A fitted model's guesses.

formula  symmetry  theory  result
SbPS₄ (antimony thiophosphate)  P2₁/m  ML-r2SCAN+rVV10  effective hole mass 1.1 mₑ
CuMn₂GaO₆  C2/c  ML-r2SCAN+U  effective hole mass 5 mₑ
LaIn3S6  P21/m  ML-r2SCAN+rVV10  effective hole mass 1.5 mₑ
RbMnSb  P4/nmm  ML-r2SCAN+rVV10  effective hole mass 0.8 mₑ
Cs₂NaAsBr₆  Fm3̄m  ML-r2SCAN+rVV10  effective hole mass 2.0 mₑ
HfTh3Se4S4  P-1  ML-r2SCAN+rVV10  effective hole mass 0.8 mₑ
Sr₂NdCu₂AlO₇  Ima2  ML-DFT-r2SCAN  effective hole mass 0.6 mₑ
Ca₃BiBr₃  Pm3̄m  ML-r2SCAN+rVV10  effective hole mass 0.4 mₑ
C₁₂H₁₅BrSe₂O₅  P1̄  ML-r2SCAN+rVV10  effective hole mass 6 mₑ
Ti(PO4)F  C2/c  ML-DFT-r2SCAN  effective hole mass 4 mₑ
Si4CN4  Pna21  ML-r2SCAN, averaged at 300 K, over all directions  average hole effective mass 1.9 mₑ
YCrSeO₆  P3̄1c  ML-r2SCAN+U  effective hole mass 7 mₑ